Surrogate-model predictions for known or invented materials (not simulated directly):

Crystal	Space group	System	Functional	Remark	E_form at the VBM (q = +1) [eV]
GaAlN2	I-42d	Mg on Al's site, in the growth that favours it most	ML-r2SCAN with HSE06 band edges	further charges may be stable	2.56
Al₂Se₃	No. 5	vacancy on the Se sublattice, optimal growth conditions for forming the defect	ML-r2SCAN with HSE06 band edges	further charges may be stable	0.96
Ga3InO6	R-3	Si on Ga's site, in the growth that favours it most	ML-r2SCAN with HSE06 band edges	further charges may be stable	-2.48
Mn₃Ta₂S₈	No. 55	Mn self-interstitial, optimal growth conditions for forming the defect	ML-r2SCAN with HSE06 band edges	further charges may be stable	0.44
HfCaGe₂S₆	No. 146	Nb substitutional on Hf, optimal growth conditions for forming the defect	ML-r2SCAN with HSE06 band edges	further charges may be stable	-0.24
TiLi₃O₃	No. 217	Nb substitutional on Ti, optimal growth conditions for forming the defect	ML-r2SCAN with HSE06 band edges	further charges may be stable	-0.66
YAgTe2	P-421m	I on Te's site, in the growth that favours it most	ML-r2SCAN+rVV10 with HSE06 band edges	further charges may be stable	0.33
Cu₄Na₂S₃	No. 12	interstitial H atom, optimal growth conditions for forming the defect	ML-r2SCAN with HSE06 band edges	further charges may be stable	1.47
BaAs	No. 189	vacancy on the As sublattice, optimal growth conditions for forming the defect	ML-r2SCAN+rVV10 with HSE06 band edges	further charges may be stable	0.08
SiP₂O₇	No. 176	Br substitutional on O, optimal growth conditions for forming the defect	ML-r2SCAN with HSE06 band edges	further charges may be stable	-1.21
AgCu2PSe4	I-42m	Mg on Cu's site, in the growth that favours it most	ML-r2SCAN with HSE06 band edges	further charges may be stable	0.36
As₂S₃	No. 12	O substitutional on As, optimal growth conditions for forming the defect	ML-r2SCAN+rVV10 with HSE06 band edges	further charges may be stable	1.08
MgCd3S4	Amm2	Ru on Mg's site, in the growth that favours it most	ML-r2SCAN+rVV10 with HSE06 band edges	further charges may be stable	0.26
SnTlTb₃Se₇	No. 173	interstitial H atom, optimal growth conditions for forming the defect	ML-r2SCAN with HSE06 band edges	further charges may be stable	0.60
AlSr₃Sb₃	No. 64	Te substitutional on Sb, optimal growth conditions for forming the defect	ML-r2SCAN+rVV10 with HSE06 band edges	further charges may be stable	0.02
Sr₂P₆O₁₇	No. 4	La substitutional on Sr, optimal growth conditions for forming the defect	ML-r2SCAN with HSE06 band edges	further charges may be stable	-3.05
Si₂₄OSe₄₇	No. 1	Se self-interstitial, optimal growth conditions for forming the defect	ML-r2SCAN with HSE06 band edges	further charges may be stable	0.46
BaGeO3	C2/c	Nd on Ba's site, in the growth that favours it most	ML-r2SCAN with HSE06 band edges	further charges may be stable	-3.28
Sc₂Se₂S	No. 71	S self-interstitial, optimal growth conditions for forming the defect	ML-r2SCAN with HSE06 band edges	further charges may be stable	1.18
CuSCN	No. 160	interstitial H atom, optimal growth conditions for forming the defect	ML-r2SCAN with HSE06 band edges	further charges may be stable	1.18
Zn₂Ba₃O₅	No. 14	F substitutional on O, optimal growth conditions for forming the defect	ML-r2SCAN with HSE06 band edges	further charges may be stable	-1.63
Ac₂FrSb₃Te₃Se₂	No. 194	interstitial H atom, optimal growth conditions for forming the defect	ML-r2SCAN+rVV10 with HSE06 band edges	further charges may be stable	1.12
ordered Cd₀.₁₂₅Zn₀.₈₇₅Se	No. 216	In substitutional on Cd, optimal growth conditions for forming the defect	ML-r2SCAN with HSE06 band edges	further charges may be stable	-1.36
Mg₂GeO₄	No. 60	P substitutional on Ge, optimal growth conditions for forming the defect	ML-r2SCAN with HSE06 band edges	further charges may be stable	-3.01